amorphous Sb75Sc25 oxide was studied in ML-r2SCAN meta-GGA (remark: a learned potential made the glass), where its form. energy equals -2.16 eV atom⁻¹.
Within ML-r²SCAN+D3, a-SiSbTeSe (atomic ratio Si:Sb:Te:Se = 18:30:23:29) (remark: a learned potential made the glass) is found to have a form. energy of -0.11 eV atom⁻¹.
amorphous Si62La38 oxide was studied in ML-r2SCAN meta-GGA (remark: a learned potential made the glass), where its form. energy equals -3.25 eV atom⁻¹.
Within ML-r2SCAN meta-GGA, a-Si–Ta–Al–O–N (28 at.% Si, 4.4 at.% Ta, 1.7 at.% Al, 57.9 at.% O and 7.9 at.% N) (remark: a learned potential made the glass) is found to have a form. energy of -2.64 eV atom⁻¹.
Within ML-r2SCAN meta-GGA, amorphous Si84La16 oxide (remark: a learned potential made the glass) is found to have a form. energy of -3.04 eV atom⁻¹.
a-AlGeSbSeS (atomic ratio Al:Ge:Sb:Se:S = 4:38:5:43:10) was studied in ML-r²SCAN+D3 (remark: a learned potential made the glass), where its form. energy equals -0.21 eV atom⁻¹.
Within ML-r²SCAN+D3, a-GaGeTeS (atomic ratio Ga:Ge:Te:S = 15:40:33:12) (remark: a learned potential made the glass) is found to have a form. energy of -0.10 eV atom⁻¹.
Within ML-r2SCAN meta-GGA, a-La–Ta–Si–O (27.5 at.% La, 7.7 at.% Ta, 1.5 at.% Si and 63.4 at.% O) (remark: a learned potential made the glass) is found to have a form. energy of -3.39 eV atom⁻¹.
amorphous Si82Ta18 oxynitride with 22% N was studied in ML-r2SCAN meta-GGA (remark: a learned potential made the glass), where its form. energy equals -2.41 eV atom⁻¹.
Within ML-r²SCAN+D3, a-GeTe (atomic ratio Ge:Te = 21:79) (remark: a learned potential made the glass) is found to have a form. energy of 0.08 eV atom⁻¹.
a-GeSiSbTeSe (atomic ratio Ge:Si:Sb:Te:Se = 6:26:16:46:6) was studied in ML-r²SCAN+D3 (remark: a learned potential made the glass), where its form. energy equals 0.01 eV atom⁻¹.
Within ML-r²SCAN+D3, a-TeSe (atomic ratio Te:Se = 16:84) (remark: a learned potential made the glass) is found to have a form. energy of 0.09 eV atom⁻¹.
Within ML-r²SCAN+D3, a-GeAsTe (atomic ratio Ge:As:Te = 11:22:67) (remark: a learned potential made the glass) is found to have a form. energy of 0.11 eV atom⁻¹.
a-Si–Mg–Y–O (23.7 at.% Si, 11.7 at.% Mg, 2.3 at.% Y and 62.4 at.% O) was studied in ML-r2SCAN meta-GGA (remark: a learned potential made the glass), where its form. energy equals -2.98 eV atom⁻¹.
a-Si–Sc–O–N (32.5 at.% Si, 3.6 at.% Sc, 51.1 at.% O and 12.8 at.% N) was studied in ML-r2SCAN meta-GGA (remark: a learned potential made the glass), where its form. energy equals -2.53 eV atom⁻¹.
amorphous Sb9Si3Se57Te31 was studied in ML-r²SCAN+D3 (remark: a learned potential made the glass), where its form. energy equals 0.00 eV atom⁻¹.
a-GeAsTeSe (atomic ratio Ge:As:Te:Se = 4:21:16:59) was studied in ML-r²SCAN+D3 (remark: a learned potential made the glass), where its form. energy equals 0.00 eV atom⁻¹.
Within ML-r²SCAN+D3, amorphous As5Ga6Se69S20 (remark: a learned potential made the glass) is found to have a form. energy of 0.00 eV atom⁻¹.
a-Si–Ta–Mg–O–N (33.7 at.% Si, 1.8 at.% Ta, 1.5 at.% Mg, 42.2 at.% O and 20.8 at.% N) was studied in ML-r2SCAN meta-GGA (remark: a learned potential made the glass), where its form. energy equals -2.19 eV atom⁻¹.
amorphous Ge22Ga6Se72 was studied in ML-r²SCAN+D3 (remark: a learned potential made the glass), where its form. energy equals -0.19 eV atom⁻¹.
a-GaSiSbTeSe (atomic ratio Ga:Si:Sb:Te:Se = 13:14:31:29:13) was studied in ML-r²SCAN+D3 (remark: a learned potential made the glass), where its form. energy equals -0.09 eV atom⁻¹.
Within ML-r2SCAN meta-GGA, amorphous Mg49Al37Ta14 oxide (remark: a learned potential made the glass) is found to have a form. energy of -2.98 eV atom⁻¹.
a-GeSbTeS (atomic ratio Ge:Sb:Te:S = 9:22:60:9) was studied in ML-r²SCAN+D3 (remark: a learned potential made the glass), where its form. energy equals 0.00 eV atom⁻¹.
amorphous As48Al41Mg11 oxynitride with 35% N was studied in ML-r2SCAN meta-GGA (remark: a learned potential made the glass), where its form. energy equals -1.91 eV atom⁻¹.
a-SeS (atomic ratio Se:S = 76:24) was studied in ML-r²SCAN+D3 (remark: a learned potential made the glass), where its form. energy equals 0.07 eV atom⁻¹.
a-SiSbTeSe (atomic ratio Si:Sb:Te:Se = 38:21:25:16) was studied in ML-r²SCAN+D3 (remark: a learned potential made the glass), where its form. energy equals -0.02 eV atom⁻¹.
Within ML-r2SCAN meta-GGA, a-Y–Mg–Si–O (31.8 at.% Y, 4.8 at.% Mg, 3.6 at.% Si and 59.8 at.% O) (remark: a learned potential made the glass) is found to have a form. energy of -3.47 eV atom⁻¹.
amorphous Al39Ta36Si25 oxide was studied in ML-r2SCAN meta-GGA (remark: a learned potential made the glass), where its form. energy equals -2.99 eV atom⁻¹.
Within ML-r²SCAN+D3, a-GeAsS (atomic ratio Ge:As:S = 7:28:65) (remark: a learned potential made the glass) is found to have a form. energy of -0.10 eV atom⁻¹.
Within ML-r²SCAN+D3, a-AsSbTeSe (atomic ratio As:Sb:Te:Se = 12:3:71:14) (remark: a learned potential made the glass) is found to have a form. energy of 0.09 eV atom⁻¹.
a-GeSiSbSe (atomic ratio Ge:Si:Sb:Se = 16:11:16:57) was studied in ML-r²SCAN+D3 (remark: a learned potential made the glass), where its form. energy equals -0.22 eV atom⁻¹.
Within ML-r2SCAN meta-GGA, a-Si–Al–O–N (27.3 at.% Si, 11.7 at.% Al, 38.4 at.% O and 22.6 at.% N) (remark: a learned potential made the glass) is found to have a form. energy of -2.19 eV atom⁻¹.